Surrogate-model predictions

tetragonal La$_{2}$BiO$_{2}$(101)/cubic YNi$_{2}$(110) stack / estimated r²SCAN+rVV10 / interfacial work of separation: 2.4 J/m²